* Mn3N6SrTh2 (#38): ML-r2SCAN saturation magnetic polarisation Js 0.00 T
* Cu2Gd2La2O10Ti (#14): ML-r2SCAN+U saturation magnetic polarisation Js 0.00 T
* Fe5Pb3 (#193): ML-r2SCAN saturation magnetic polarisation Js 1.16 T
* Fe3HO7Sc2 (#1): ML-r2SCAN saturation magnetic polarisation Js 0.00 T